Surrogate-model predictions for real and hypothetical materials (not first-principles results):

Ti3Hf2C4 (C2/m) by ML-r2SCAN -> least unscreened plasma energy over polarisations 2.8 eV
PtPdBa2N (P4/mmm) by ML-r²SCAN+rVV10 -> least unscreened plasma energy over polarisations 1.6 eV
RuCu2Pb2O4S2 (P63mc) by ML-r²SCAN+rVV10 -> least unscreened plasma energy over polarisations 0.7 eV
Nb10As6C (P-31m) by ML-r2SCAN -> least unscreened plasma energy over polarisations 2.6 eV